formula	method	max. polar LO freq. [cm⁻¹]
garnet-type Ca$_3$In$_2$Ge$_3$O$_{12}$	ML-DFT (r2SCAN)	797